# ML estimates for real and hypothetical materials

At the ML-r2SCAN+rVV10 level, monoclinic Li2HgGeTe3Se (space group Cm) shows an average electron effective mass of 0.28 mₑ.
At the ML-HSE06 with spin–orbit coupling level, In0.375Ga0.625As/In0.1875Al0.6875Ga0.125P on InP(001) (remark: this method failed a lab check) shows a hole barrier from In0.375Ga0.625As into In0.1875Al0.6875Ga0.125P of 0.53 eV.
At the ML-RPBE level, the (40-1) surface of BiAuTe (space group C2/m) shows an Ead of N using RPBE of 1.84 eV.
At the ML-r²SCAN level, a dilute Ag solute in cubic Ni (space group Pm-3n) shows a heat of solution ΔH_sol from the pure element of 1.22 eV.
At the ML-r2SCAN with HSE06 band edges level, Hf2Ga3/O-terminated diamond(110) (remark: this method failed a lab check) shows a ΦBn of 3.27 eV.
According to ML-r²SCAN, the (0 4 1) facet of orthorhombic Ta2NbN5 (space group Cmcm) (from the bulk band edges) has an IP of 5.91 eV.
At the ML model of a dielectric-dependent hybrid with spin–orbit coupling level, the Sr0.5Pb0.5SnO3/PbHf0.5Sn0.5O3 interface grown on SrSnO3(001) (remark: this method failed a lab check) shows a hole barrier from Sr0.5Pb0.5SnO3 into PbHf0.5Sn0.5O3 of -0.18 eV.
According to ML-r²SCAN, rhombohedral NaTl2CrF6 (space group R-3m) has an estimated energy gap of 3.34 eV.
According to ML-r²SCAN, rhombohedral La4Ru12Rh3InAs48 (space group R-3) has a compression modulus of 128 GPa.
According to ML-r²SCAN, a dilute Te solute in Zr (space group P63/mmc) has a heat of solution ΔH_sol from the pure element of -1.09 eV.
At the ML model of a learned potential level, amorphous Sc54Pr30Si16 oxide shows a mass density ρm of 4.54 g/cm3.
According to ML-r²SCAN, Ca3Tc on amorphous SiO2 (remark: a learned potential made the glass; this method failed a lab check) has an effective work function (EWF) of 2.98 eV.